Surrogate-model predictions

CaMoO₄(112) [I4₁/a]/CdSe(10-10) [P6₃mc] interface
functional: ML-estimated r2SCAN+rVV10
ideal work of separation: 0.62 J/m2

W₅Si₃(100) [I4/mcm]/Zr₉S₂(001) [I4₁/amd] interface
functional: ML-estimated r2SCAN+rVV10
ideal work of separation: 4.19 J/m2

IrSi(101) [Pnma]/PtSn(10-10) [P6₃/mmc] interface
functional: ML-estimated r2SCAN+rVV10
ideal work of separation: 2.17 J/m2

Im-3m K(110) on I4/mcm W5Si3(101)
functional: ML-estimated r2SCAN+rVV10
ideal work of separation: 1.14 J/m2

BaHBr(001) [P4/nmm]/P(010) [Cmce] interface
functional: ML-estimated r2SCAN+rVV10
ideal work of separation: 0.22 J/m2

BaSnF₆(10-10) [R-3]/TlF(100) [Pbcm] interface
functional: ML-estimated r2SCAN+rVV10
ideal work of separation: 0.21 J/m2

Nb(100) [Im-3m]/RhSi(111) [P2₁3] interface
functional: ML-estimated r2SCAN+rVV10
ideal work of separation: 4.71 J/m2

Y₄C₅(010) [Pbam]/RuAl(111) [Pm-3m] interface
functional: ML-estimated r2SCAN+rVV10
ideal work of separation: 4.64 J/m2